These calculated values have been blurred a little, so none is exact.

Next is a Σ13(134) grain boundary in Ir with C in hole 3 and F for its roomy atom and N for its tight atom, where approximate r2SCAN (Ansatz, on a learned potential's structure, mesh ang: 24, spin orbit: True) puts the segregation energy per defect at about -0.82 eV.
We report the approximate r²SCAN segregation energy per defect for the Ir Σ9(221) GB with Cl substituted at the compressed site as about -2.01 eV.
The short answer is that the approximate r²SCAN segregation energy per defect for a Σ13(510) grain boundary in Cu with S in hole 1 and its tight atom taken out, in a 2-fold cell is -1.01 eV.
Approximate r2SCAN (Ansatz, on a learned potential's structure, coarse mesh) puts the segregation energy per defect for the S-decorated (11-22) grain boundary of Ru (interstitial site no. 2) at about -0.14 eV.
The approximate r²SCAN value of the segregation energy per defect for the S-doped Ru (10-13) GB (substitutional, tight site) is -0.9 eV.
